Q: What does ML-r2SCAN+U give for LaGdCuTiO6 in P-1?
A: The average electron effective mass is 3 m_0.

Task: estimate the ML-r2SCAN+U result for TlV4O10 in P-1, no. 2.
Answer: average electron effective mass 6 m_0

Q: What does ML-r2SCAN+rVV10 give for CaAsS in Pnma, no. 62?
A: The average electron effective mass is 0.3 m_0.

Q: What does ML-r2SCAN+U give for InVO(PO4) in P-1, no. 2?
A: The average electron effective mass is 4 m_0.

Task: estimate the ML-r2SCAN+rVV10 result for Rb2HfIBr5 in I4mm, no. 107.
Answer: average electron effective mass 1.5 m_0

Q: What does ML-r2SCAN+rVV10 give for BaTiO(TeO3)2 in Ama2?
A: The average electron effective mass is 1.6 m_0.

Task: estimate the ML-r2SCAN+U+rVV10 result for CsSrCrF6 in P312, no. 149.
Answer: average electron effective mass 14 m_0

Task: estimate the ML-r2SCAN+rVV10 result for C18H20N4 in P-1.
Answer: average electron effective mass 4 m_0

Task: estimate the ML-r2SCAN+rVV10 result for Zn3MnS4 in P-43m, no. 215.
Answer: average electron effective mass 0.4 m_0

Q: What does ML-r2SCAN+rVV10 give for La2Si2O5(OH)4 in Cc, no. 9?
A: The average electron effective mass is 9 m_0.

Q: What does ML-r²SCAN give for Na3Sn2O2(PO4)2F in C2/c?
A: The average electron effective mass is 0.5 m_0.

Q: What does ML-r²SCAN give for SrBeSi2N4 in P-62c, no. 190?
A: The average electron effective mass is 0.6 m_0.